Ni4Zn3Al (P-1) by ML-r²SCAN -> formation energy -0.32 eV/atom
TaNi$_3$O$_4$ (I23, #197) by ML-r2SCAN+U -> formation energy -1.53 eV/atom
ZrN (P63/mmc) by ML-r²SCAN -> formation energy -1.92 eV/atom
Y$_2$NdLi$_3$Se$_6$ (P3m1, #156) by ML-r2SCAN+rVV10 -> formation energy -1.93 eV/atom
Mn$_3$Zr (R$\bar{3}$m, #166) by ML-r²SCAN -> formation energy -0.09 eV/atom
InBaSb$_2$ (P4/mmm, #123) by ML-r²SCAN -> formation energy -0.60 eV/atom
C$_6$H$_6$Br$_3$N (P2$_1$/m, #11) by ML-r2SCAN+rVV10 -> formation energy -0.07 eV/atom
PdNbB (Cmcm, #63) by ML-r2SCAN+rVV10 -> formation energy -0.65 eV/atom
Fe$_3$Ag$_2$Se$_6$ (Pbcn, #60) by ML-r²SCAN -> formation energy -0.25 eV/atom
TaNb$_{15}$Si$_3$Mo$_3$Ru$_{18}$ (Immm, #71) by ML-r²SCAN -> formation energy -0.37 eV/atom
Sc$_2$Si$_4$O$_{11}$ (I$\bar{4}$2d, #122) by ML-r2SCAN+D4 -> formation energy -3.27 eV/atom
LiZnGaCo (P3m1) by ML-r2SCAN+rVV10 -> formation energy -0.11 eV/atom
Ir$_8$Ni$_8$Zn$_8$Sr$_7$Ba (R3m, #160) by ML-optB86b-vdW -> formation energy -0.24 eV/atom
Pt$_9$Pd$_4$Ta$_5$Sc$_2$ (P2, #3) by ML-r²SCAN -> formation energy -0.83 eV/atom
SnZnAc$_2$P$_4$ (Pmma, #51) by ML-r²SCAN -> formation energy -0.91 eV/atom
Sc$_2$CaS$_4$ (Pnma, #62) by ML-r2SCAN+rVV10 -> formation energy -2.30 eV/atom